These calculated values have been blurred a little, so none is exact

We ran approximate HSE06 on the In(Hf)–Ti(Hf) center in baddeleyite-type HfO₂ (remark: the host may rearrange around In_Hf–Ti_Hf(+1)) and found that its (1+/0) charge transition level above the VBM is 0.26 eV. We ran approximate HSE06 on the As(Te)–As(Te) center in cubic CdTe (remark: a lower state of As_Te–As_Te(+1) may be missing) and found that its (2+/1+) charge transition level above the VBM is -0.23 eV. When Cl on O's site next to N on O's site in beta-Ga2O3 (C2/m) is calculated with approximate HSE06, the association energy (> 0 is attractive) for Cl(O)¹⁺ + N(O)⁰ → (Cl(O)-N(O))¹⁺ is -0.22 eV. We ran approximate HSE06 on the Ta(Mo)–Va(S) center in 2H-MoS₂ and found that its (1-/2-) charge transition level below the CBM is 0.63 eV. We ran approximate HSE06 on N on O's site next to Ta on Hf's site in HfZrO4 (Pc) (an ordered alloy) (remark: the host may rearrange around N_O–Ta_Hf(+6); N_O–Ta_Hf(+6) may not be converged; the host may rearrange around N_O(+5); N_O(+5) may not be converged) and found that its association energy (> 0 is attractive) for N(O)⁵⁺ + Ta(Hf)¹⁺ → (N(O)-Ta(Hf))⁶⁺ is -0.22 eV. When the N(C)–P(Si) center in 4H-SiC is calculated with approximate HSE06, the association energy (> 0 is attractive) for n-type limit, E_F = E_c is 0.8 eV. We ran approximate HSE06 on the Cl(O)–Hf(Zr) center in m-ZrO₂ and found that its association energy (> 0 is attractive) for Cl(O)¹⁺ + Hf(Zr)⁰ → (Cl(O)-Hf(Zr))¹⁺ is 0.32 eV. When Oᵢ diffusion in SiGe (F4̄3m) (ordered zinc-blende, q = 0) is calculated with approximate r2SCAN (remark: The final single points moved r2SCAN's barrier by -0.16 eV, so it depends on the k-points, or on which electronic state a run finds), the ΔE_m for 3D migration is 2.27 eV. When the Ga(Al)–Ga(Al) center in 2H-AlN is calculated with approximate HSE06, the association energy (> 0 is attractive) for neutral pair from neutral constituents is 0.3 eV. We ran approximate HSE06 on the Al(Mg)–Ti(Mg) center in periclase (MgO) and found that its (2+/1+) charge transition level above the VBM is 4.55 eV. We ran approximate HSE06 on the Al(Ga)–Zn(Ga) center in hexagonal GaN and found that its association energy (> 0 is attractive) for Al(Ga)⁰ + Zn(Ga)⁰ → (Al(Ga)-Zn(Ga))⁰ is 0.16 eV. We ran approximate HSE06 on Al on Si's site next to F on O's site in ZrSiO4 (I41/amd) and found that its association energy (> 0 is attractive) for Al(Si)¹⁻ + F(O)¹⁺ → (Al(Si)-F(O))⁰ is 0.83 eV. When C on N's site in Si2N2O (Cmc21) is calculated with approximate HSE06, the acceptor ionization energy (0/1-) is 3.15 eV. When the C(B)–S(N) center in BN (F4̄3m) is calculated with approximate HSE06 (remark: C_B–S_N can rearrange into a lower defect), the association energy (> 0 is attractive) for p-type limit, E_F = E_v is -0.63 eV. When the Be(Ga)–Cu(Ga) center in zinc-blende GaAs is calculated with approximate HSE06, the association energy (> 0 is attractive) for Be(Ga)¹⁻ + Cu(Ga)⁰ → (Be(Ga)-Cu(Ga))¹⁻ is -0.06 eV. We ran approximate HSE06 on the Si(Ge)–Va(Ge) center in alpha-quartz GeO₂ (P3₁21) (remark: the host may rearrange around Si_Ge–v_Ge(-2); Si_Ge–v_Ge(-4) may not be converged; Si_Ge–v_Ge can rearrange into a lower defect) and found that its (2-/4-) charge transition level above the VBM is 4.8 eV. When Al on Sn's site next to Nb on Sn's site in rutile SnO2 (P42/mnm) is calculated with approximate HSE06, the association energy (> 0 is attractive) for Al(Sn)¹⁻ + Nb(Sn)¹⁺ → (Al(Sn)-Nb(Sn))⁰ is 0.5 eV. We ran approximate HSE06 on the Al(Si)–In(Si) center in diamond cubic Si and found that its acceptor ionization energy (0/1-) is 0.39 eV. When the Sn(C)–Va(C) center in diamond (C) is calculated with approximate HSE06, the association energy (> 0 is attractive) for neutral pair from neutral constituents is 9.34 eV. We ran approximate HSE06 on Al on Ge's site next to N on Ge's site in diamond-cubic Ge (Fd-3m) and found that its association energy (> 0 is attractive) for E_F = E_v + E_g/2 is 1.43 eV. We ran approximate HSE06 on the point defect Va(O) in cubic In₂O₃ and found that its (2+/1+) charge transition level above the VBM is 2.93 eV. We ran approximate HSE06 on the Si(Y)–Zr(Y) center in cubic Y₂O₃ (Ia3̄) and found that its association energy (> 0 is attractive) for Si(Y)²⁺ + Zr(Y)¹⁺ → (Si(Y)-Zr(Y))³⁺ is -0.33 eV. When the Al(Ga)–Va(Zn) center in InGaZnO₄ (P2/m) (ordered alloy structure) is calculated with approximate HSE06 (remark: the host may rearrange around Al_Ga–v_Zn(+1); a lower state of Al_Ga–v_Zn(+1) may be missing; Al_Ga–v_Zn can rearrange into a lower defect; the host may rearrange around v_Zn(+1); a lower state of v_Zn(+1) may be missing), the association energy (> 0 is attractive) for Al(Ga)⁰ + Va(Zn)¹⁺ → (Al(Ga)-Va(Zn))¹⁺ is 0.25 eV. When Hf on Al's site next to Si on Al's site in theta-Al2O3 (C2/m) is calculated with approximate HSE06, the association energy (> 0 is attractive) for E_F = E_v + E_g/2 is -0.44 eV.